- K2PtAs (Fm-3m): ML-r2SCAN+rVV10 bulk elastic modulus 39.3 GPa
- Mg8Zn3GeTe12 (P1): ML-r2SCAN+rVV10 bulk elastic modulus 39.1 GPa
- Sc4ZrCo5 (P4/mmm): ML-r2SCAN bulk elastic modulus 107 GPa
- AgHg2GaS4 (Pmn21): ML-r2SCAN bulk elastic modulus 61 GPa
- TiMn12Nb3Co (Cmme): ML-r2SCAN bulk elastic modulus 96 GPa
- Sr2Pd2Ga3Ge (Cm): ML-r2SCAN bulk elastic modulus 59 GPa
- Zr4PtSi4 (C2/m): ML-r2SCAN bulk elastic modulus 163 GPa
- TaWMn2 (P4/mmm): ML-r2SCAN bulk elastic modulus 282 GPa